Q: What does ML-DFT-r2SCAN give for Pb3Ti on amorphous Al2O3 with 2 O/nm² between them (remark: a learned potential made the glass; this method failed a lab check)?
A: The effective metal work function is 4.11 eV.

Task: estimate the ML-r2SCAN with HSE06's shift result for Ge₂₅Hf₆₂Se₁₃ glass (remark: a learned potential made the glass; this method failed a lab check).
Answer: estimated E_Tauc 2.71 eV

Q: What does ML-DFT-r2SCAN give for Lu₄Sn₃O₁₂ [P1̄, no. 2]?
A: The bulk modulus B0 is 177 GPa.

Q: What does ML-DFT-r2SCAN give for Y₄Sc₄RhAuSe [R3m, no. 160]?
A: The bulk modulus B0 is 66 GPa.

Q: What does ML-DFT-r2SCAN give for YTa₃S₆(101̄1) [P6₃/mcm, no. 193] (from the bulk band edges)?
A: The ionization potential is 4.25 eV.

Q: What does ML-r2SCAN+rVV10 give for an orthorhombic Y₃TaO₇ (110)/monoclinic Gd₃BiO₃ (201̄) stack (remark: this method failed a lab check)?
A: The work of separation (WoS) is 1.63 J/m^2.

Q: What does ML-DFT-r2SCAN give for Hf₂GaSi [Amm2, no. 38]?
A: The ωp is 4.25 eV.

Q: What does ML-r2SCAN+rVV10 give for Si₀.₄₆Al₀.₂₅Sr₀.₁₅B₀.₁₄O₁.₆₅₅ glass (remark: a learned potential made the glass)?
A: The Young's modulus is 64 GPa.

Task: estimate the ML-r2SCAN+rVV10 result for P63/mmc Cr2AlC(10-10) on I-4 Hg2GeSe4(001) (remark: this method failed a lab check).
Answer: work of separation (WoS) 1.06 J/m^2

Task: estimate the ML-r2SCAN+rVV10 result for amorphous Si66Co24B10 oxide (remark: a learned potential made the glass).
Answer: Young's modulus 58 GPa

Task: estimate the ML-r2SCAN+rVV10 with HSE06 band edges result for TiN (001)/MgWO₄ (010).
Answer: n-type Schottky barrier height 0.25 eV

Task: estimate the ML-r2SCAN+rVV10 result for amorphous La69Mg16Sr15 oxynitride with 9% N (remark: a learned potential made the glass).
Answer: Young's modulus 73 GPa

Task: estimate the ML-r2SCAN+rVV10 result for Pm-3m CsAu(110) on P-3m1 SrZn2P2(0001) (remark: this method failed a lab check).
Answer: work of separation (WoS) 0.63 J/m^2

Q: What does ML-r2SCAN+rVV10 give for Re (0001)/B-terminated Ta₂B (001) (remark: this method failed a lab check)?
A: The interfacial cleavage energy is 5.44 J/m^2.

Task: estimate the ML-DFT-r2SCAN result for Nd₃RuO₇ [Amm2, no. 38] (for T = 300 K).
Answer: lattice contribution to thermal conductivity in the isotopically pure limit 1.94 W/(m K)

Task: estimate the ML-DFT-r2SCAN result for the a-SiO₂/a-HfO₂ heterostructure with a ternary oxide interlayer of 50 cation% Tm and 50 cation% Mg (remark: a learned potential made the glass; this method failed a lab check; the HfO2 is largely crystalline).
Answer: threshold voltage shift ΔVth -0.292 V